Machine-learning estimates for real and hypothetical materials (not simulated directly):

Calculations on Al4CaS9Zr (P2_1, No. 4) with ML-DD-r2SCANH with spin-orbit coupling yield a predicted energy band gap of 3.5 eV.

With ML-HSE06, we obtain for ClSb5Sr8 (I-4, No. 82) a predicted energy band gap of 1.6 eV.

With ML-HSE06+D3, we obtain for Na3S3Si (P2_1/c, No. 14) a predicted energy band gap of 4.2 eV.

Calculations on tantala (Ta2O5) (P4/n, No. 85) with ML-HSE06 yield a predicted energy band gap of 4.5 eV.